Output of a DFT surrogate for known or invented materials.

rhombohedral Mg₂MnHfO₆ (space group No. 146), at a temperature of 300 K by ML-r²SCAN+U -> percentage contribution of tunneling to thermal conductivity 2.9